The following values are all machine-learning estimates of the named functional's results, rather than calculations or measurements. Some random noise has been added.

Result for Ru at an interstitial site next to an interstitial Cu atom in HfSiO4, ML-HSE06 level, pair dissociation energy (energy needed to split the neutral pair into isolated neutral defects): 0.3 eV.
What does ML-HSE06 give for the pairing energy (isolated neutral defects minus neutral pair, positive if bound) of the first-neighbour pair formed by a vacant O site and Sc occupying one Sn site in SnO2? about 2.8 eV.
System: the nearest-neighbour configuration of Br occupying one As site and the B_i defect in AlAs; functional: ML-HSE06; pair binding energy (energy of the isolated neutral defects minus that of the neutral pair): 1.9 eV.
For the nearest-neighbour pair of Al substituting for Mo and C on the Mo sublattice in monolayer MoS2, the neutral binding energy (referenced to the two isolated neutral defects, positive if pairing is favoured) expected from ML-HSE06 is 1.07 eV.
The ML-HSE06 data give the pair dissociation energy (energy needed to split the neutral pair into isolated neutral defects) for the Hf_i defect next to one Zn atom in an interstitial position in rhombohedral LaAlO3 as about 0.7 eV.
[ML-HSE06] The neutral binding energy (referenced to the two isolated neutral defects, positive if pairing is favoured) for the 1NN complex of Nb substituting for Si with Au at an interstitial site in β-Si3N4 is 3.37 eV.
[ML-HSE06] The neutral-pair binding energy for a vacant W site immediately neighbouring the P_W substitutional defect in bulk 2H-WSe2 is 0.3 eV.
For an extra Mn atom between lattice sites immediately neighbouring the Au_i defect in quartz-type GeO2 (remark: all defects neutral), the defect-defect binding energy expected from ML-HSE06 is about 2.3 eV.
Q: What is the ML-HSE06 neutral binding energy (referenced to the two isolated neutral defects, positive if pairing is favoured) for Br on the S sublattice directly beside Bi on the S sublattice in monolayer WS2? A: about 1.3 eV.
